Estimates, from a fitted model

# ML-estimated phonon thermal conductivity [W/(m K)]; ML-estimated volume per atom [Å³]
HfMg2Bi2, 2.44 25.6
CrSnTe3, 1.54 28.8
GeB4S7, 6.4 17.20
RuBi6Au, 0.69 27.5
HoSiAu, 5.8 19.51
ZnIn3, 1.81 23.3
V0.87Co0.96Ni0.04Sb, 4.08 16.29
AlAgSiO4, 2.28 13.52